Machine-learning estimates, not calculations

Calculations on the W2C(010) (Pbcn)/MgB2(0001) (P6/mmm) interface with ML-predicted r2SCAN+rVV10 yield a work of separation of 5.31 J/m2.

Calculations on the NbP(103) (I4_1md)/Bi4O7(010) (P-1) interface with ML-predicted r2SCAN+rVV10 (remark: this method failed a lab check: work of separation) yield a work of separation of 0.55 J/m2.

With ML-predicted r2SCAN+rVV10, we obtain for the Zn(10-10) (P6_3/mmc)/PbS(111) (Fm-3m) interface (remark: this method failed a lab check: work of separation) a work of separation of 0.41 J/m2.

With ML-predicted r2SCAN+rVV10, we obtain for the Co(0001)/Ni2Si(210) (Co2Si structure) interface (remark: this method has passed no lab check, and failed one on pairs that react) a work of separation of 4.42 J/m2.

Calculations on the Y2GeO5(10-1) (C2/c)/ZrO2(11-1) (P2_1/c) interface with ML-predicted r2SCAN+rVV10 yield a work of separation of 1.65 J/m2.

With ML-predicted r2SCAN+rVV10, we obtain for the Mg2Si(110) (Fm-3m)/CaBr2(010) (Pnnm) interface a work of separation of 0.85 J/m2.

Calculations on the Pt(100) (Fm-3m)/Tm(0001) (P6_3/mmc) interface with ML-predicted r2SCAN+rVV10 yield a work of separation of 5.77 J/m2.

Calculations on Pnma Cr3C2(001) on Pnma CaZrO3(100) with ML-predicted r2SCAN+rVV10 (remark: this method failed a lab check: work of separation) yield a work of separation of 2.29 J/m2.

With ML-predicted r2SCAN+rVV10, we obtain for the Hf(0001) (P6_3/mmc)/Ca3Ti2O7(100) (Cmc2_1) interface (remark: this method failed a lab check: work of separation) a work of separation of 1.97 J/m2.

With ML-predicted r2SCAN+rVV10, we obtain for P63/mcm Y5Si3(10-10) on Fm-3m KCl(100) (remark: this method failed a lab check: work of separation) a work of separation of 0.57 J/m2.

Calculations on the Y2BiO2(103) (I4/mmm)/Ti2N(210) (P4_2/mnm) interface with ML-predicted r2SCAN+rVV10 yield a work of separation of 2.24 J/m2.

With ML-predicted r2SCAN+rVV10, we obtain for the V(110) (Im-3m)/CaZnF4(101) (I4_1/a) interface (remark: this method failed a lab check: work of separation) a work of separation of 2.13 J/m2.

With ML-predicted r2SCAN+rVV10, we obtain for the CoSn2(101) (I4/mcm)/FeNi3(111) (Pm-3m) interface a work of separation of 2.78 J/m2.

With ML-predicted r2SCAN+rVV10, we obtain for the Al(001)/Ta-ended Ta2AlC(0001) (211 MAX structure) interface (remark: this method has passed no lab check, and failed one on pairs that react) a work of separation of 4.31 J/m2.

Calculations on the NiSi2(111) (Fm-3m)/CoF2(110) (P4_2/mnm) interface with ML-predicted r2SCAN+rVV10 (remark: this method failed a lab check: work of separation) yield a work of separation of 1.06 J/m2.

With ML-predicted r2SCAN+rVV10, we obtain for the Nb3Sn(110) (Pm-3n)/ZrS(001) (P4/nmm) interface a work of separation of 2.24 J/m2.

With ML-predicted r2SCAN+rVV10, we obtain for Pm-3m TmMg(100) on Pnma SrH2(100) (remark: this method failed a lab check: work of separation) a work of separation of 1.5 J/m2.

Calculations on the In(110) (I4/mmm)/LaCuO2(11-20) (R-3m) interface with ML-predicted r2SCAN+rVV10 (remark: this method failed a lab check: work of separation) yield a work of separation of 0.74 J/m2.

With ML-predicted r2SCAN+rVV10, we obtain for the LiZnP(110) (F-43m)/MgTe2(110) (Pa-3) interface a work of separation of 0.8 J/m2.

Calculations on the RuAl(110)/TiSi(110) (FeB structure) interface with ML-predicted r2SCAN+rVV10 (remark: this method has passed no lab check, and failed one on pairs that react) yield a work of separation of 3.57 J/m2.

Calculations on the HoRh(111) (Pm-3m)/ZrRh3(111) (Pm-3m) interface with ML-predicted r2SCAN+rVV10 yield a work of separation of 3.6 J/m2.

Calculations on the GdScO3(100) (Pnma)/SiGe(110) (F-43m) interface with ML-predicted r2SCAN+rVV10 yield a work of separation of 1.85 J/m2.

Calculations on Pm-3m RuAl(111) on P63/mmc Nb2AlC(0001) with ML-predicted r2SCAN+rVV10 yield a work of separation of 5.25 J/m2.

Calculations on the WB(112) (I4_1/amd)/LaRh(010) (Cmcm) interface with ML-predicted r2SCAN+rVV10 yield a work of separation of 2.68 J/m2.

With ML-predicted r2SCAN+rVV10, we obtain for the NbAs(001) (I4_1md)/Cu6Sn5(001) (C2/c) interface a work of separation of 3.4 J/m2.

Calculations on the VIr3(110) (Pm-3m)/IrO2(110) (P4_2/mnm) interface with ML-predicted r2SCAN+rVV10 yield a work of separation of 3.48 J/m2.

With ML-predicted r2SCAN+rVV10, we obtain for the Ni(100) (Fm-3m)/Zn2V2O7(110) (C2/m) interface (remark: this method failed a lab check: work of separation) a work of separation of 1.61 J/m2.

With ML-predicted r2SCAN+rVV10, we obtain for Pmmn CrSBr(001) on P42/nmc HfO2(101) a work of separation of 0.24 J/m2.

Calculations on the Ag3PS4(010) (Pmn2_1)/RbLaO2(0001) (R-3m) interface with ML-predicted r2SCAN+rVV10 yield a work of separation of 0.35 J/m2.

Calculations on the MnIr(101) (P4/mmm)/FeNi(100) (P4/mmm) interface with ML-predicted r2SCAN+rVV10 yield a work of separation of 4.11 J/m2.

With ML-predicted r2SCAN+rVV10, we obtain for P42/mnm MoO2(100) on P4/mmm Ba2Nb5O9(001) a work of separation of 1.88 J/m2.

With ML-predicted r2SCAN+rVV10, we obtain for the Zr2Si(101) (I4/mcm)/Hf3AlN(001) (Cmcm) interface a work of separation of 2.94 J/m2.